Formula, Symmetry, Case, Method, Remark, Result
MgCu3H, "Pm-3m, cubic", (211) facet, ML-r2SCAN, -, E_vac − EF 4.2 eV
Ba2NdCu2NbO8, "P4/mmm, tetragonal", -, ML-r2SCAN, -, mh* 0.6 m0
Re2RhAl, "Fm-3m, cubic", (110) facet, an ML model of the study of adsorption in HSE06 (starting from r2SCAN's structures), -, ΔE_ads(HCOO) at the HSE06 level -2.0 eV
PtGa2/GaSb(110) metal-semiconductor junction, -, -, ML-r2SCAN, -, specific interface energy γi 0.7 J/m2
Cs2Ta4O11, I4/m, -, ML-r2SCAN, -, bulk modulus 126 GPa
"ZnS1−xSex (x = 0.75)/Si interface, pseudomorphic on Ge(001)", -, -, ML-HSE06 with spin–orbit coupling, this method failed a lab check, conduction band lineup (second layer measured from the first layer) -0.6 eV
LiCu2, "P6_3/mmc, hexagonal", (10-10) facet, ML-r2SCAN, -, E_ads(N) from r2SCAN 0.3 eV
amorphous As25Ge12Si9Te47S7, -, -, ML-HSE06, a learned potential made the glass, estimated electronic gap not counting tail states 1.5 eV
Sr5Se4S, Cmc21, (510) surface, ML-r2SCAN, -, ionisation energy 4.7 eV
orthorhombic perovskite YCoO3, -, at 300 kelvin, ML-r2SCAN+U, -, isotopically pure lattice thermal conductivity 12 W/m-K
Ta3VB8, "Fmmm, orthorhombic", -, ML-r2SCAN, -, E_f -0.7 eV per atom
LaCaAgGa, "Amm2, orthorhombic", -, ML-r2SCAN, -, estimated Eg 0.0 eV
CaSc2O4, "Cmcm, orthorhombic", "H(i), at the defect's most favorable μ limit", ML-r2SCAN with HSE06 band edges, further charges may be stable, ΔHf (EF = E_VBM + Eg/2) 0.2 eV
monolayer MoTe2 on ZrSiS, -, -, ML-r2SCAN+rVV10 with HSE06 band edges, this method failed a lab check, electron injection barrier 1.1 eV
Re3N3IF2, "R-3m, rhombohedral", -, ML-r2SCAN+rVV10, -, rigidity modulus 39 GPa
Mg3Rh4Ga7, "C2/m, monoclinic", -, ML-r2SCAN, -, intraband plasma frequency 4.0 eV
LuPd3B, "Pm-3m, cubic", (100) facet, ML-PBEsol, -, surface energy γ 1.4 J/m2
amorphous Se56Al44 oxynitride with 65% N, -, -, ML-r2SCAN+rVV10, a learned potential made the glass, energy of formation from the elements -1.1 eV per atom
hexagonal InN(10-10)/tetragonal BaTiO3(110), -, -, ML-r2SCAN+rVV10, this method failed a lab check, work of separation per unit area 1.2 J/m2
La2YCaS4, "P2/m, monoclinic", -, ML-r2SCAN, -, E_f -2.4 eV per atom
La3Si on amorphous ZrO2 with 7 O/nm² between them, -, -, ML-r2SCAN, a learned potential made the glass; this method failed a lab check, "Φm,eff 3.5 eV"
Al2O3 with a MoW metal gate, -, -, ML-r2SCAN, a learned potential made the glass; this method failed a lab check, "Φm,eff 4.0 eV"
Ti3SnC2S, "P6_3mc, hexagonal", (10-10) facet, ML-RPBE, -, H adsorption energy (RPBE) -0.2 eV
LiAgMgSnSe4, "Pc, monoclinic", temperature: 300, ML-r2SCAN, -, "lattice contribution to the thermal conductivity at 300 K (directional average, single isotope per element, r2SCAN + BTE) 1.4 W/m-K"